Estimates, from a fitted model

# ML-estimated bulk modulus K [GPa]
EuV6As2O19, 85
B5Lu2 [R-3m], 176
Sr2Mn3O8, 128
Nb0.3Ti0.7C0.9, 257
B12N [Fm-3m, cubic], 206
CrFe3P5, 168
PrOF, 122
La4Ga25NiPd2, 82
Na5AlS4, 32.0
CaF1.9I0.1, 78
SrTi2As4SeO18, 60
ScCdCo2, 118
RhTiSi, 192
Mg0.962Al0.0882In0.0098Ge0.94O2.989, 159
S8W2Zr, 24.6
Cd2Si, 63